Rough figures, taken from calculations and perturbed at random

We ran approximate HSE06 on the nearest-neighbour configuration of substitutional B on the Si site and O at a site normally held by N in β-Si3N4 [P63/m] (remark: the host may rearrange around O_N(-1)) and found that its binding energy (positive if they attract) (B_Si(-1) + O_N(-1) → B_Si–O_N(-2)) is -0.4 eV. When a single Ti atom replacing Hf and a vacancy left by a missing Hf atom on neighbouring sites in polar orthorhombic HfO2 is calculated with approximate HSE06 (remark: the host may rearrange around Ti_Hf–v_Hf(0); Ti_Hf–v_Hf can rearrange into a lower defect; v_Hf(0) can rearrange into a lower defect; the host may rearrange around v_Hf(0); v_Hf can rearrange into a lower defect), the binding energy of the 0 complex is 0.6 eV. When the nearest-neighbour configuration of one Al atom in place of a host Zr atom and the W-on-Hf substitution in Hf0.5Zr0.5O2 in hafnia's polar orthorhombic form, with Hf and Zr in alternate (001) planes is calculated with approximate HSE06, the defect-pair binding energy for Al_Zr(-1) + W_Hf(0) → Al_Zr–W_Hf(-1) is -0.08 eV. We ran approximate HSE06 on a single Mg atom replacing Zr with the Sr_Zr substitutional defect as its nearest neighbour in monoclinic ZrO2 [P21/c] and found that its pair binding energy (Mg_Zr(-2) + Sr_Zr(-2) → Mg_Zr–Sr_Zr(-4)) is -0.68 eV. When an extra, interstitial H atom beside Mg replacing an Al atom in α-Al2O3 is calculated with approximate HSE06, the E_B (neutral) is 6.6 eV. We ran approximate HSE06 on F occupying one O site and Hf at a site normally held by La on neighbouring sites in hexagonal La2O3 and found that its binding energy of the -2 complex is 0.52 eV. When Ga on the Al site next to Hf in place of one Al atom in 2H-AlN is calculated with approximate HSE06, the binding energy (positive if they attract) (between neutral defects) is -0.17 eV. We ran approximate HSE06 on a vacancy left by a missing W atom with O occupying one S site as its nearest neighbour in 2H-WS2 and found that its charge-conserving binding energy for O_S(0) + v_W(-1) → O_S–v_W(-1) is 0.57 eV. We ran approximate HSE06 on one Al atom in place of a host Zn atom as a nearest neighbour of a single S vacancy in zinc-blende ZnS and found that its binding energy (positive if they attract) (Fermi level at the valence band's top) is -1.48 eV. When Al at a Zn site paired with a N atom occupying an O site in wurtzite ZnO [P63mc] is calculated with approximate HSE06, the binding energy (attraction positive) for Al_Zn(+1) + N_O(-1) → Al_Zn–N_O(0) is 0.69 eV. When one S atom in place of a host As atom with one Te atom in place of a host As atom as its nearest neighbour in In0.5Ga0.5As, with In and Ga in alternate (001) planes (the real alloy is mostly random) is calculated with approximate HSE06, the stabilization energy of the pair in S_As(+1) + Te_As(+1) → S_As–Te_As(+2) is 0.33 eV. When substitutional Al on the Ga sublattice next to Be substituting for Ga in wurtzite GaN [P63mc] is calculated with approximate HSE06, the binding energy for E_F pinned at the conduction band's bottom is -0.12 eV. When a vacancy on the Ga site paired with an extra, interstitial H atom in InGaZnO4 [P2/m] (an ordered alloy) is calculated with approximate HSE06 (remark: the host may rearrange around v_Ga–H_i(0); the host may rearrange around v_Ga(0); v_Ga can rearrange into a lower defect), the binding energy with pair and constituents neutral is 3.07 eV. We ran approximate HSE06 on Ge on Si's site next to S on Si's site in diamond cubic Si and found that its fixed-charge binding energy for Ge_Si(0) + S_Si(+1) → Ge_Si–S_Si(+1) is -0.49 eV. We ran approximate HSE06 on substitutional As on the Si sublattice next to interstitial O in 4H-SiC [P63mc] and found that its binding energy of the -1 complex is 0.54 eV. We ran approximate HSE06 on the Sb_Sn-Sb_Sn pair in cassiterite (SnO2) and found that its binding energy of the pair in charge state +2 is -0.86 eV.